Calculated results with some random noise added

Crystal, Symmetry, System, Method, Remark, Result
4H-silicon carbide, -, Cl substituting for C complexed with a Si vacancy, approximate DFT-HSE06, v_Si can rearrange into a lower defect, binding energy (positive if they attract) (Cl_C(+2) + v_Si(-1) → Cl_C–v_Si(+1)) 5.59 eV
m-hafnium dioxide, -, Mg substituting for Hf complexed with Ti substituting for Hf, approximate DFT-HSE06, -, binding energy (positive if they attract) (between neutral defects) 0.34 eV
monoclinic HZO, "Pc, no. 7", "F substituting for O complexed with N substituting for O, modeled as an ordered alloy", approximate DFT-HSE06, -, transition level above valence band (-1/-2) 5.81 eV
trigonal silicon dioxide, "P3221, no. 154", "As_i migration, α-quartz, charge state +1, unpaired electrons: 2", approximate DFT-r2SCAN, "The lowest form's or the saddle's largest moves, in the smaller cell and then in HSE06, add up to over 0.8 Å, so HSE06's value is less sure", migration barrier (along [0 0 1]) 0.38 eV
sapphire (aluminium oxide), -, C substituting for Al complexed with C substituting for Al, approximate DFT-HSE06, -, binding energy (positive if they attract) (Fermi level at the valence band's top) 0.18 eV
wurtzite GaN, P63mc, C on Ga's site next to a vacancy of Ga, approximate DFT-HSE06, -, binding energy (positive if they attract) (C_Ga(+1) + v_Ga(-2) → C_Ga–v_Ga(-1)) 2.15 eV
hafnon (hafnium orthosilicate), -, Si-on-Hf antisite complexed with a Si-on-Hf antisite, approximate DFT-HSE06, some electrons of Si_Hf–Si_Hf(-4) may be the host's own; Si_Hf–Si_Hf(-4) may not be converged, binding energy (positive if they attract) (Si_Hf(-2) + Si_Hf(-2) → Si_Hf–Si_Hf(-4)) 0.67 eV